To the reader: each result here is what a machine-learned model estimates the named functional would give, not a calculation or measurement. Some random noise has been added.

If you need the work of adhesion (energy per area to part the interface into relaxed surfaces, leaving the impurity where the energy is lower) for the Pt(111)-on-ZnO(11-20) (wurtzite structure) interface carrying C impurities at 2.3e14 cm⁻² (remark: not checked against measurements), ML-predicted r2SCAN gives 1.5 J/m2.
Applied to the TiN(001)/C-ended W2C(110) (ζ-Fe2N structure) junction incorporating F at an areal density of 7.5 nm^-2 (remark: not checked against measurements), ML-predicted r2SCAN gives the relaxed separation energy per unit area as about 0.65 J/m2.
Applied to a vacant site bordered by one Zn in substitutional positions in Ge after capturing interstitial Na (remark: all defects neutral), ML-predicted HSE06 gives the binding energy of the added interstitial as about 2.1 eV.
ML-predicted HSE06 predicts the pairwise binding energy for the Ca_Ge substitutional defect paired with a single Al interstitial at nearest-neighbour distance in germanium (remark: all defects neutral) to be 2.71 eV.
Turning to the nearest-neighbour pair of a single Co atom replacing Sr and a single Ru interstitial in tetragonal SrTiO3, the ML-predicted HSE06 binding energy (cost of moving the two defects far apart, all species neutral) amounts to about 3.63 eV.
The ML-predicted r2SCAN number for the relaxed separation work of the Al3Sc(111)/TaN(001) (rock salt structure) interface with Cl at a coverage of 0.55 ML (remark: not checked against measurements) is 0.6 J/m2.
Based on ML-predicted HSE06, the binding energy (separated minus paired, all defects neutral) for the first-neighbour pair formed by the Fe_i defect and an interstitial Pt atom in SiGe (F-43m) is estimated at 1.13 eV.
Method: ML-predicted r2SCAN; property: segregation energy; structure: VGe2 on SiGe(001) with the Zr interstitial at the interface (remark: an idealized interface); value: about -3.8 eV.
Within ML-predicted HSE06, the binding energy (energy released when two neutral defects form a neutral pair) for a defect pair in monolayer MoS2 with substitutional P on the S site next to the N adatom comes to about 2.1 eV.
